Surrogate-model predictions for real and hypothetical materials (not first-principles results).

[ML-r²SCAN] BaGa2GeN4 (space group I-42m, tetragonal): ε_elec from r2SCAN = 5.95
[ML-r²SCAN] SrAgTeF (space group P4/nmm, tetragonal): ion-clamped dielectric constant = 5.74
[ML-r²SCAN] MnPtF4 (space group P4/mmm, tetragonal): ε_elec from r2SCAN = 3.60
[ML-HSE] MgZnTeSe (space group R3m): ion-clamped dielectric constant = 5.68
[ML-r²SCAN] CaPt(PO4)2 (space group C2/m, monoclinic): ion-clamped dielectric constant = 3.68
[ML-r²SCAN] RbIO4 (space group I41/a): ion-clamped dielectric constant = 2.56
[ML-HSE] Ca2SiO4 (space group Imma): ion-clamped dielectric constant = 2.92
[ML-HSE] Rb2NpF6 (space group P-62m, hexagonal): ion-clamped dielectric constant = 2.32
[ML-r²SCAN and r²SCAN+rVV10] Sr9MgGeAs14C6 (space group Pna2_1, orthorhombic): ion-clamped dielectric constant = 7.50
[ML-HSE06, on the structure from r²SCANh] K2Li2Si3O10 (space group P2_1/c, monoclinic): ε_∞ (HSE06) = 2.20
[ML-r²SCAN] Sr3Mo3I2O13 (space group C2): ion-clamped dielectric constant = 3.82
[ML-r²SCANh] Ba4Ti5Si4O22 (space group C2/m): ion-clamped dielectric constant = 3.90
[ML-r²SCAN] gallium sesquisulfide (space group Imm2, orthorhombic): ion-clamped dielectric constant = 5.43
[ML-HSE] ZnVO(SeO3)2 (space group P2_1/c, monoclinic): ion-clamped dielectric constant = 3.45
[ML-r²SCAN] GaTiTaO6 (space group Pna2_1, orthorhombic): ion-clamped dielectric constant = 5.29
[ML-r²SCAN and r²SCAN+rVV10] Rb2UO2Cl4 (space group C2/m, monoclinic): ion-clamped dielectric constant = 2.75